Approximate values: calculated results with some random noise added.

Q: What is the approximate r²SCAN+rVV10 unrelaxed work of separation for the Os (101̄0)–monolayer MoSi₂N₄ interface? A: 0.44 J/m².
System: AlOCl on SnO (remark: this method failed a lab check: barrier for holes); functional: approximate r²SCAN+rVV10 with HSE06 band edges; hole barrier from the lower sheet into the upper: about 2.89 eV.
Method: approximate hybrid DFT (HSE06); property: transition level above valence band (+1/0); structure: the O–H complex (O_S–Hᵢ) in tungstenite (WS₂) (P6₃/mmc); value: about 1.34 eV.
Within approximate DFT (r2SCAN), the unrelaxed work of separation for the interface between V₃Ba and a-HfO₂ (remark: a learned potential made the glass) comes to 2.41 J/m².
Approximate hybrid DFT (HSE06) binding energy (positive if they attract) (between neutral defects) for the As–As complex (As_Ge–As_Ge) in diamond-cubic Ge: about -0.07 eV.
If approximate hybrid DFT (HSE06) is used for the vacancy–vacancy complex (V_O–V_O) in corundum (Al₂O₃) (remark: v_O–v_O(-4) may not be converged; the host may rearrange around v_O–v_O(-4)), the resulting binding energy (positive if they attract) (v_O(-2) + v_O(-2) → v_O–v_O(-4)) is about 0.98 eV.
Modelling O in place of As at the interface of In0.25Ga0.75As on GaAs(001) (1.56×10¹⁴ per cm²) with approximate hybrid DFT (HSE06), one finds that the energy relative to the main interface site (in place of As, in the interior of In0.25Ga0.75As) is about -0.04 eV.
Estimated transition level above valence band (+4/+3) for La on Zr's site next to N on O's site in ZrSiO4 (I41/amd) (remark: La_Zr–N_O(+4) may not be converged; La_Zr–N_O(+3) may not be converged; the host may rearrange around La_Zr–N_O(+3); the host may rearrange around La_Zr–N_O(+4)) (approximate hybrid DFT (HSE06)): 0.9 eV.
The approximate hybrid DFT (HSE06) value of the transition level below conduction band (+2/+1) for the As–Sn complex (As_Ga–Sn_Ga) in ZB GaAs is about 0.46 eV.
System: the C–Ca complex (C_Al–Ca_Al) in alpha-Al₂O₃ (remark: C_Al–Ca_Al(-4) has rearranged away from the named sites; the host may rearrange around C_Al–Ca_Al(-4); C_Al–Ca_Al(-4) may not be converged); functional: approximate hybrid DFT (HSE06); metastable transition level above valence band (-4/-5): 8.01 eV.
Within approximate DFT (r2SCAN), the lowest energy found relative to the nearest pair (charge +3, 3.74 Å apart) for Al on Ga's site next to a vacancy of N in wurtzite GaN (P63mc) comes to -0.2 eV.
Using approximate hybrid DFT (HSE06), we find that the binding energy (positive if they attract) (Fe_Ga(0) + Ga_i(+3) → Fe_Ga–Ga_i(+3)) for the Fe–Ga complex (Fe_Ga–Gaᵢ) in hexagonal GaN (remark: Fe_Ga–Ga_i(+3) has rearranged away from the named sites) is 1.58 eV.
Question: For vanadium migration by the vacancy mechanism in Nb (Im-3m, bcc, on Nb's site, paired with a vacancy of Nb), what is the activation energy of diffusion in approximate DFT (r2SCAN)? Answer: about 3.33 eV.
